| compound | symmetry | system | method | remark | result |
|---|---|---|---|---|---|
| rhombohedral Pb2ZrTiO6 | R3m | Nb replacing Zr (Nb_Zr), in the growth that favours it most | ML-r2SCAN with HSE06 band edges | further charges may be stable | formation energy with Fermi level in mid gap 0.11 eV |
| triclinic Si2In2SnO5 | P1 | - | ML-r2SCAN+rVV10 | - | predicted band gap 0.50 eV |
| orthorhombic CsGd2Ag3Te5 | Cmcm | - | ML-r2SCAN+rVV10 | - | bulk modulus 36.5 GPa |
| RbYHgSe3 | Cmcm | (111) surface | ML-r2SCAN meta-GGA | - | ionization energy 4.94 eV |